Output of a DFT surrogate (not first-principles results):

| compound | functional | remark | formation energy E_f [eV/atom] |
|---|---|---|---|
| amorphous Si66Y25Al9 oxynitride with 82% N | ML-r2SCAN+rVV10 | a learned potential made the glass | -1.65 |
| amorphous Hf54Y22Mg14Al10 oxide | ML-r2SCAN+rVV10 | a learned potential made the glass | -3.64 |
| amorphous Sc47C29H24 at 2.525 g/cm³ | ML-r2SCAN+rVV10 | a learned potential made the glass | -0.40 |
| melt-quenched amorphous Ca₀.₇₃Co₀.₁₃B₀.₁₄ | ML-r²SCAN | a learned potential made the glass | 0.02 |
| glassy Si₀.₅₆Na₀.₃₈B₀.₀₆O₁.₄ | ML-r2SCAN+rVV10 | a learned potential made the glass | -2.74 |
| melt-quenched amorphous Co₀.₇₃Zr₀.₁₄Fe₀.₁₃ | ML-r²SCAN | a learned potential made the glass | 0.00 |
| glassy Al₀.₇₅Ge₀.₁₁Zr₀.₀₈B₀.₀₆O₁.₅₉ | ML-r2SCAN+rVV10 | a learned potential made the glass | -3.03 |
| melt-quenched amorphous Ni₀.₅₉W₀.₁₂B₀.₂₉ | ML-r²SCAN | a learned potential made the glass | -0.08 |
| glassy silicon tungsten oxynitride (W/(Si+W) = 0.27, N/(N+O) = 0.16) | ML-r2SCAN+rVV10 | a learned potential made the glass | -2.41 |
| amorphous Al5Te73As22 | ML-r2SCAN+rVV10 | a learned potential made the glass | 0.06 |
| amorphous Si34Ti22Te44 | ML-r2SCAN+rVV10 | a learned potential made the glass | -0.21 |
| glassy P₀.₅₆B₀.₃₆Zr₀.₀₅Te₀.₀₃O₂.₁ | ML-r2SCAN+rVV10 | a learned potential made the glass | -2.39 |
| glassy calcium zirconium oxynitride (Zr/(Ca+Zr) = 0.08, N/(N+O) = 0.05) | ML-r2SCAN+rVV10 | a learned potential made the glass | -2.96 |
| amorphous Sb82Ca18 oxynitride with 17% N | ML-r2SCAN+rVV10 | a learned potential made the glass | -1.61 |
| melt-quenched amorphous Co₀.₆₅Ta₀.₂₉Cu₀.₀₆ | ML-r²SCAN | a learned potential made the glass | 0.05 |
| amorphous Zn53W29Ge18 oxide | ML-r2SCAN+rVV10 | a learned potential made the glass | -1.90 |